Machine-learning estimates, not calculations

With surrogate r²SCAN+rVV10, we obtain for TiO2(112) [I4_1/amd] on top of Mg2NF(001) [I4_1/amd] a work of separation of 0.72 J/m².
With surrogate r²SCAN+rVV10, we obtain for V3Sb(111) [Pm-3n] on top of MgAu(111) [Pm-3m] a work of separation of 2.7 J/m².
With surrogate r²SCAN+rVV10, we obtain for BaAg5(0001) [P6/mmm] on top of InP(110) [F-43m] (remark: this method failed a lab check: work of separation) a work of separation of 1.26 J/m².
Calculations on Pt2Si(100) [I4/mmm] on top of Ti2InN(0001) [P6_3/mmc] with surrogate r²SCAN+rVV10 yield a work of separation of 4.65 J/m².